Learned estimates of DFT results (not simulated directly):

When GaAs/GaP0.5Sb0.5 on AlAs(001) is calculated with ML-HSE06 + SOC (remark: this method failed a lab check), the electron barrier from the first layer into the second is 0.37 eV.

When the InxAl1−xAs (x = 0.5625)/In0.875Al0.125As0.1875P0.8125 heterojunction (substrate: In0.5Al0.5As(001)) is calculated with ML-HSE06 + SOC (remark: this method failed a lab check), the electron barrier from the first layer into the second is -0.06 eV.

We ran ML-HSE06 + SOC on the Zn0.5Mg0.5S0.5Se0.5/Ge heterojunction (substrate: In0.3125Ga0.6875P(110)) (remark: this method failed a lab check) and found that its electron barrier from the first layer into the second is -0.28 eV.

When the InxAl1−xP (x = 0.3125)/Al0.375Ga0.625As0.75Sb0.25 heterojunction (substrate: GaAs(001)) is calculated with ML-HSE06 + SOC (remark: this method failed a lab check), the electron barrier from the first layer into the second is 0.37 eV.

We ran ML-HSE06 + SOC on the In0.9375Ga0.0625As0.9375Sb0.0625/InxAl1−xAs (x = 0.25) heterojunction (substrate: InP(110)) (remark: this method failed a lab check) and found that its electron barrier from the first layer into the second is 0.87 eV.

We ran ML-HSE06 + SOC on the In0.875Al0.0625Ga0.0625As/In0.5Al0.1875Ga0.3125As heterojunction (substrate: ZnTe(001)) (remark: this method failed a lab check) and found that its electron barrier from the first layer into the second is 0.22 eV.

We ran ML-HSE06 + SOC on the InAs1−xPx (x = 0.3125)/ZnxCd1−xTe (x = 0.9375) heterojunction (substrate: In0.125Ga0.875As(110)) (remark: this method failed a lab check) and found that its electron barrier from the first layer into the second is 0.90 eV.

When the InP/InxAl1−xAs (x = 0.0625) heterojunction (substrate: GaSb(001)) is calculated with ML-HSE06 + SOC (remark: this method failed a lab check), the electron barrier from the first layer into the second is 0.39 eV.

When In0.375Ga0.625P/In0.25Al0.5625Ga0.1875P0.625Sb0.375 on InP(001) is calculated with ML-HSE06 + SOC (remark: this method failed a lab check), the electron barrier from the first layer into the second is 0.26 eV.

We ran ML-HSE06 + SOC on the InxGa1−xAs (x = 0.25)/InP heterojunction (substrate: InAs(110)) (remark: this method failed a lab check) and found that its electron barrier from the first layer into the second is 0.42 eV.

When the AlxGa1−xN (x = 0.125)/In0.0625Al0.5625Ga0.375N heterojunction (substrate: GaN(10−10)) is calculated with ML-HSE06 + SOC (remark: this method failed a lab check), the electron barrier from the first layer into the second is 0.25 eV.

When Hg0.375Cd0.625Te/MgTe on ZnTe(001) is calculated with ML-HSE06 + SOC (remark: this method failed a lab check), the electron barrier from the first layer into the second is 1.36 eV.

We ran ML-HSE06 + SOC on the GaAs/AlxGa1−xAs (x = 0.125) heterojunction (substrate: InP(001)) (remark: this method failed a lab check) and found that its electron barrier from the first layer into the second is 0.09 eV.

We ran ML-HSE06 + SOC on In0.1875Al0.8125As0.8125P0.1875/In0.25Al0.75P on GaP(001) (remark: this method failed a lab check) and found that its electron barrier from the first layer into the second is 0.00 eV.

We ran ML-HSE06 + SOC on the InxGa1−xAs (x = 0.375)/InxAl1−xAs (x = 0.25) heterojunction (substrate: InAs0.75Sb0.25(001)) (remark: this method failed a lab check) and found that its electron barrier from the first layer into the second is 0.85 eV.

When CdS0.1875Se0.8125/Hg0.5625Zn0.4375Se on GaP0.0625Sb0.9375(001) is calculated with ML-HSE06 + SOC (remark: this method failed a lab check), the electron barrier from the first layer into the second is -0.50 eV.

We ran ML-HSE06 + SOC on the In0.125Ga0.875As0.3125Sb0.6875/In0.9375Al0.0625As0.875Sb0.125 heterojunction (substrate: In0.8125Ga0.1875As(001)) (remark: this method failed a lab check) and found that its electron barrier from the first layer into the second is -0.52 eV.

When MgS0.1875Se0.8125/InP on GaSb(001) is calculated with ML-HSE06 + SOC (remark: this method failed a lab check), the electron barrier from the first layer into the second is -0.90 eV.

We ran ML-HSE06 + SOC on In0.625Al0.375As/In0.3125Al0.6875As0.5625Sb0.4375 on InP(110) (remark: this method failed a lab check) and found that its electron barrier from the first layer into the second is 0.51 eV.

We ran ML-HSE06 + SOC on In0.875Al0.125As0.3125P0.6875/GaAs0.8125P0.1875 on InP(001) (remark: this method failed a lab check) and found that its electron barrier from the first layer into the second is -0.01 eV.

We ran ML-HSE06 + SOC on Si0.71875Ge0.28125/Si0.03125Ge0.96875 on Si0.25Ge0.75(001) (remark: this method failed a lab check) and found that its electron barrier from the first layer into the second is 0.51 eV.

We ran ML-HSE06 + SOC on ZnSe/In0.3125Al0.4375Ga0.25As on ZnSe(001) (remark: this method failed a lab check) and found that its electron barrier from the first layer into the second is 0.04 eV.

When the In0.5Ga0.5As0.9375P0.0625/CdS heterojunction (substrate: InP(001)) is calculated with ML-HSE06 + SOC (remark: this method failed a lab check), the electron barrier from the first layer into the second is 0.04 eV.

When In0.625Ga0.375As0.6875P0.3125/In0.6875Al0.3125As on InP0.875Sb0.125(001) is calculated with ML-HSE06 + SOC (remark: this method failed a lab check), the electron barrier from the first layer into the second is 0.21 eV.